Task: estimate the ML-r2SCAN meta-GGA result for NiPd5As (P4/mmm).
Answer: intraband plasma frequency 3.62 eV

Task: estimate the ML-HSE06, on the structure from r2SCANh result for LiTaMo2O6 (R3).
Answer: ε∞ (HSE06) 5.39

Q: What does ML-r2SCAN+rVV10 give for Nb3SbTe3 (P21/m, #11)?
A: The shear modulus μ is 41.0 GPa.

Q: What does ML-r2SCAN+rVV10 give for MoSe2 monolayer on a Ti(0001) electrode?
A: The work of adhesion W_adh for rigid separation is 1.97 J/m2.

Q: What does an ML model of a learned potential give for amorphous La40Si33Al27 oxide?
A: The ρ is 4.28 g/cm3.

Task: estimate the ML-r2SCAN meta-GGA result for a NiB/6H-SiC(000-1) Schottky junction.
Answer: interface energy per unit area 1.45 J/m2

Task: estimate the ML-HSE06 hybrid DFT result for Mg2In2Te5 (C2).
Answer: enthalpy of formation -0.70 eV atom⁻¹

Task: estimate the ML-HSE06 + spin-orbit coupling result for In0.125Al0.875P/Al0.75Ga0.25As on GaAs(001) (remark: this method failed a lab check).
Answer: valence band offset (first layer relative to the second layer) -0.45 eV

Task: estimate the ML-r2SCAN+rVV10 result for a MgSb2O6(100)/Sb2S3(101) junction, fit 2 (remark: this method failed a lab check).
Answer: interface separation energy 0.73 J/m2

Q: What does ML-HSE06 hybrid DFT give for Ca4Cr4Mo5O20 (R3, #146)?
A: The estimated electronic band gap is 1.66 eV.

Q: What does ML-r2SCAN meta-GGA give for Y3Nb21Ga12Au2 (Cmcm)?
A: The intraband plasma frequency is 2.42 eV.

Q: What does ML-r2SCAN+rVV10 give for a (110) slab of K2TeSe4 (C2/m, #12)?
A: The ionization potential is 3.87 eV.